These calculated values have been blurred a little, so none is exact.

The migration barrier ΔE_m in all three dimensions (upper limit) that approximate DFT (r2SCAN) assigns to vacancy-assisted diffusion of substitutional aluminum on silicon sites in 4H-silicon carbide (charge state -2, unpaired electrons: 3) (remark: The lowest form has the vacancy as far from the guest as the definition allows, so they may repel, and be kept together only by the definition; If the spin changes on the way, to 1 unpaired electrons, the barrier in r2SCAN could be as low as 3.64 eV) is 4.5 eV.
Our approximate DFT (r2SCAN) estimate of the migration barrier ΔE_m in all three dimensions (upper limit) for Al migration by the vacancy mechanism in ZrO2 (P21/c, monoclinic, on Zr's site, paired with a vacancy of Zr, charge -5) (remark: The guest and the vacancy have formal charges of one sign, so they may repel, and be kept together only by the definition) is 2.98 eV.
Note that the approximate DFT (r2SCAN) migration barrier ΔE_m in all three dimensions (upper limit) for vacancy-assisted diffusion of substitutional scandium on titanium sites in anatase titanium dioxide (charge state -5) (remark: The guest and the vacancy have formal charges of one sign, so they may repel, and be kept together only by the definition) is about 2.2 eV.
Here the upper limit of the migration energy within the (0 0 1) plane for vacancy-assisted diffusion of substitutional indium on gallium sites in β-gallium oxide (charge state -3) (remark: The r2SCAN search in the smaller supercell gave a path whose top lies 0.4 eV above this path's highest saddle in that same cell) is given by approximate DFT (r2SCAN) as 2.89 eV.
Q: What is the approximate DFT (r2SCAN) upper limit of the migration energy within the (0 1 0) plane for vacancy-assisted diffusion of substitutional scandium on hafnium sites in polar orthorhombic hafnium oxide (charge state -5) (remark: The guest and the vacancy have formal charges of one sign, so they may repel, and be kept together only by the definition; The r2SCAN search in 96 sites also met a path whose top is at only about 2.2 eV)? A: about 3.29 eV.
